# Machine-learning estimates

- beta-Al$_2$Ca$_3$N$_4$, interstitial Y atom ($\mathrm{Y_{i}}$), growth conditions giving the lowest defect formation energy: ML-r²SCAN with HSE06 band edges (remark: further charges may be stable) ΔH$_f$ (E$_F$ = E$_{VBM}$ + E$_g$/2) 4.27 eV
- Ba(110) on a BaO(001) substrate: ML-r²SCAN+rVV10 (remark: this method failed a lab check) work of separation (WoS) 0.51 J/m2
- CdO$_2$Cu [Cm]: ML-HSE06 estimated energy gap 1.81 eV
- Ti$_3$C$_2$Cl$_2$/monolayer phosphorene: ML-r²SCAN+rVV10 unrelaxed interfacial cleavage energy 0.26 J/m2